Estimated by a model fitted to DFT

{"compound": "BaMoO₃(110)/Sr₃GeO(100) interface", "method": "ML-r2SCAN+rVV10", "remark": "this method failed a lab check: work of separation", "interfacial work of separation [J m⁻²]": 1.02}
{"compound": "BaWO₄(101) (scheelite structure)–AgMg(110) interface", "method": "ML-r2SCAN+rVV10", "remark": "this method failed a lab check: a work of adhesion's change between two substrates", "interfacial work of separation [J m⁻²]": 0.47}